Estimated by a model fitted to DFT

Calculations on Fddd TiGe2(111) on I41/amd NbBO4(110) with estimated r2SCAN+rVV10 (remark: this method failed a lab check: work of separation) yield an ideal work of separation (W_sep) of 0.81 J/m².

With estimated r2SCAN+rVV10, we obtain for the Sc3InN(110)/RuTe2(100) interface (remark: this method failed a lab check: work of separation) an ideal work of separation (W_sep) of 2.38 J/m².

With estimated r2SCAN+rVV10, we obtain for the Ca3SiO(100)/ZnSe(110) interface an ideal work of separation (W_sep) of 1.3 J/m².

Calculations on the LiZn(111)/TaIrTe4(001) interface with estimated r2SCAN+rVV10 yield an ideal work of separation (W_sep) of 0.78 J/m².

With estimated r2SCAN+rVV10, we obtain for the CaGe2O5(010)/AgAuF4(101) interface an ideal work of separation (W_sep) of 1.06 J/m².

Calculations on the hexagonal NbN(10-12)/KH(110) interface with estimated r2SCAN+rVV10 (remark: this method failed a lab check: work of separation) yield an ideal work of separation (W_sep) of 1.78 J/m².

With estimated r2SCAN+rVV10, we obtain for the YGa2(11-20)/Ta2AlC(0001) interface an ideal work of separation (W_sep) of 3.76 J/m².

With estimated r2SCAN+rVV10, we obtain for the Co2B(101)/Ag(110) interface an ideal work of separation (W_sep) of 2.44 J/m².

With estimated r2SCAN+rVV10, we obtain for the tetragonal YSi2(001)/MoSi2(110) interface an ideal work of separation (W_sep) of 2.48 J/m².

With estimated r2SCAN+rVV10, we obtain for P4mm PbTiO3(100) on R-3m NaScO2(10-14) an ideal work of separation (W_sep) of 1.2 J/m².

Calculations on the AuZn(110)/Mo(111) interface with estimated r2SCAN+rVV10 yield an ideal work of separation (W_sep) of 3.47 J/m².

With estimated r2SCAN+rVV10, we obtain for the TaB2(10-11)/Cu2ZnGeSe4(101) interface (remark: this method failed a lab check: work of separation) an ideal work of separation (W_sep) of 1.26 J/m².